Estimates from a network trained on simulations (not simulated directly):

With ML-DFT-HSE06, we obtain for an O_{i} center in orthorhombic Sn5PbO12 in Cmmm, no. 65 (remark: further charges may be stable) a (0/−1) acceptor level above the valence band of 2.37 eV.
Calculations on a substitutional vanadium impurity at the zinc site in monoclinic Zn2Ag2SiO5 in Pc, no. 7 with ML-r²SCAN with HSE06 band edges (remark: further charges may be stable) yield a (0/−1) acceptor level above the valence band of 2.43 eV.
With ML-DFT-r2SCAN, we obtain for amorphous SiO2/HfO2 with an oxide layer of 50% In and 50% B (remark: a learned potential made the glass; this method failed a lab check; the HfO2 is largely crystalline) a threshold voltage shift of -0.117 V.
With ML-r²SCAN+rVV10, we obtain for monoclinic CdMg2Se4 in P2_1, no. 4 a ΔE_f of -0.95 eV atom⁻¹.
Calculations on cubic TmAu(110)/monoclinic Y2Si2O7(110) with ML-r²SCAN+rVV10 (remark: this method failed a lab check) yield a work of separation of 1.42 J m-2.
With ML-r²SCAN+rVV10 with HSE06 band edges, we obtain for a film of CsCl-type TiRe(110) on tetragonal SnF4(001) (remark: this method failed a lab check) an electron Schottky barrier of 0.05 eV.
Calculations on orthorhombic TiSc2As (0 2 3) in Cmcm, no. 63 with ML-DFT-r2SCAN yield a surface energy of 1.40 J m-2.
With ML-DFT-r2SCAN, we obtain for Fe0.58P0.3Si0.12 glass (remark: a learned potential made the glass) a gravimetric density of 6.30 g/cm3.
With ML-DFT-r2SCAN, we obtain for tetragonal GaAlMg10K4Ge6 in P4/mmm, no. 123 a bare plasma frequency ω_pl of 2.68 eV.
With ML-DFT-r2SCAN, we obtain for Si(001) covered by Ti2Cu3 an areal energy density of the interface of -0.33 J m-2.
With ML-HSE06 + SOC, we obtain for the GaN/InAlN (In content 18.75%) heterojunction, (0001) orientation, at the in-plane lattice constant of MgO (remark: this method failed a lab check) a valence band step from In0.1875Al0.8125N to GaN of 0.30 eV.
Calculations on monoclinic Au3InAl3ScBa2 in Pm, no. 6 with ML-DFT-r2SCAN yield an estimated electronic band gap of 0.00 eV.
With an ML model of the study of adsorption in HSE06+D4 (starting from r²SCAN's structures), we obtain for trigonal Sn8InBa3 (10-10) in P3m1, no. 156 an adsorption energy ΔE_O calculated with HSE06+D4 of -0.27 eV.
Calculations on monolayer ZrS2 on TiN(100) with ML-r²SCAN+rVV10 with HSE06 band edges (remark: this method failed a lab check) yield an electron Schottky barrier of 0.28 eV.
Calculations on rhombohedral MgSi3S2 (10-14) in R-3m, no. 166 with ML-r²SCAN+rVV10 yield a surface energy of 1.01 J m-2.
With ML-DFT-r2SCAN, we obtain for orthorhombic Sn2FeAg5 in Pmm2, no. 25 a modulus of elasticity in shear of 24.5 GPa.
Calculations on orthorhombic CrB(111)/cubic GaAs(110) with ML-r²SCAN+rVV10 (remark: this method failed a lab check) yield a work of separation of 1.65 J m-2.
With ML-r²SCAN with HSE06 band edges, we obtain for a La_{i} center in monoclinic lanthanum vanadate in P2/c, no. 13 (remark: further charges may be stable) a (+1/0) donor level above the valence band of 3.13 eV.
With ML-r²SCAN+rVV10, we obtain for anosovite-type Ta3N5(001)/rhombohedral BiAlO3(11-20) (remark: this method failed a lab check) a work of separation of 2.14 J m-2.
Calculations on Cmcm BaPd(010) on P-3m1 MgO2H2(0001) with ML-r²SCAN+rVV10 (remark: this method failed a lab check) yield a work of separation of 0.39 J m-2.
With ML-DFT-r2SCAN, we obtain for tetragonal Pt9FeGaN in P4/mmm, no. 123 an estimated electronic band gap of 0.00 eV.
Calculations on MgMnSi2O6 in C2/c with ML-r²SCAN+U yield an electron effective mass m* of 0.46 m_e.
With ML-DFT-r2SCAN, we obtain for tetragonal Cr4Nb2C3 in P4/mmm, no. 123 an estimated electronic band gap of 0.00 eV.
Calculations on the (010) surface of Cu3ZnO4 in Pmn21 with ML-DFT-r2SCAN yield a surface energy of 0.87 J m-2.